Estimates from a network trained on simulations for known or invented materials (not simulated directly)

When Ce on Ba's site in Ba2MgBi2 (Cmc21) is calculated with ML-r²SCAN+rVV10 with HSE06 band edges (remark: further charges may be stable), the ε(+/0) − Ev is 0.77 eV.
When a bromine antisite on the fluorine site in Mg2BrF3 (R-3m, rhombohedral) is calculated with ML-r²SCAN+rVV10 with HSE06 band edges (remark: further charges may be stable), the ε(+/0) − Ev is 0.97 eV.
When cerium substituting for cesium in Cs3TlTe2O8 (P-3m1, trigonal) is calculated with ML-HSE06 (remark: further charges may be stable), the ε(+/0) − Ev is 3.03 eV.
When lanthanum substituting for radium in Ra2MgAs2 (Cmc2_1, orthorhombic) is calculated with ML-DD-RSH-CAM (remark: further charges may be stable), the ε(+/0) − Ev is 1.53 eV.
We ran ML-HSE06 on H on O's site in ZnO (P63mc) (remark: further charges may be stable) and found that its ε(+/0) − Ev is 2.45 eV.
We ran ML-HSE06 on fluorine substituting for oxygen in CaAl2O4 (P2_1/m, monoclinic) (remark: further charges may be stable) and found that its ε(+/0) − Ev is 6.24 eV.
We ran ML-HSE06 on chromium substituting for arsenic in CaCuAs (P6_3/mmc, hexagonal) (remark: further charges may be stable) and found that its ε(+/0) − Ev is 0.01 eV.
We ran ML-r²SCAN with HSE06 band edges on a native hydrogen interstitial in C5H9N9 (C222_1, orthorhombic) (remark: further charges may be stable) and found that its ε(+/0) − Ev is 2.71 eV.
We ran ML-r²SCAN+rVV10 with HSE06 band edges on bromine substituting for sulfur in PrPS4 (I4_1/acd, tetragonal) (remark: further charges may be stable; 4f levels left out) and found that its ε(+/0) − Ev is 1.96 eV.
When hydrogen at an interstitial site in WO2Br2 (Ama2, orthorhombic) is calculated with ML-HSE06 (remark: further charges may be stable), the ε(+/0) − Ev is 1.78 eV.
When hydrogen at an interstitial site in CuGaSeS (Cc, monoclinic) is calculated with ML-HSE06 (remark: further charges may be stable), the ε(+/0) − Ev is 1.07 eV.
We ran ML-r²SCAN+rVV10 with HSE06 band edges on cobalt substituting for copper in ordered In0.5Ga1.5CuTe4 (I-4, tetragonal) (remark: further charges may be stable) and found that its ε(+/0) − Ev is 0.42 eV.
We ran ML-r²SCAN with HSE06 band edges on an iron vacancy defect in FeScTeO6 (P4_2nm, tetragonal) (remark: further charges may be stable) and found that its ε(+/0) − Ev is 0.96 eV.
When a molybdenum antisite on the sulfur site in Mo7ReS16 (Amm2, orthorhombic) is calculated with ML-r²SCAN+rVV10 with HSE06 band edges (remark: further charges may be stable), the ε(+/0) − Ev is 0.48 eV.
We ran ML-HSE06 on nickel substituting for cerium in CeEr3S6 (P2_1/m, monoclinic) (remark: further charges may be stable; 4f levels left out) and found that its ε(+/0) − Ev is 0.01 eV.
We ran ML-HSE06 on V on Hf's site in Ba2HfO4 (I4/mmm) (remark: further charges may be stable) and found that its ε(+/0) − Ev is 1.78 eV.
We ran ML-HSE06 on Nb on F's site in NaNbF6 (Fdd2) (remark: further charges may be stable) and found that its ε(+/0) − Ev is 5.59 eV.
When phosphorus substituting for oxygen in Ho3NbO7 (P2_1/c, monoclinic) is calculated with ML-r²SCAN with HSE06 band edges (remark: further charges may be stable; 4f levels left out), the ε(+/0) − Ev is 2.95 eV.
We ran ML-HSE06 on thulium substituting for strontium in SrLaAsSe (R3m, rhombohedral) (remark: further charges may be stable; 4f levels left out) and found that its ε(+/0) − Ev is 1.31 eV.
When Pr on Na's site in RbNa2FeO3 (Pmmn) is calculated with ML-DD-RSH-CAM (remark: further charges may be stable; 4f levels left out), the ε(+/0) − Ev is 5.60 eV.
When antimony substituting for tin in CoSnO3 (R-3, rhombohedral) is calculated with ML-HSE06 (remark: further charges may be stable), the ε(+/0) − Ev is 2.81 eV.
We ran ML-HSE06 on selenium substituting for arsenic in GaGe4As (P3m1, trigonal) (remark: further charges may be stable) and found that its ε(+/0) − Ev is 0.68 eV.
We ran ML-DD-RSH-CAM on chlorine substituting for sulfur in SrS (Fm-3m, cubic) (remark: further charges may be stable) and found that its ε(+/0) − Ev is 4.11 eV.
We ran ML-HSE06 on nickel substituting for lithium in LiBaAs (P-6m2, hexagonal) (remark: further charges may be stable) and found that its ε(+/0) − Ev is 0.45 eV.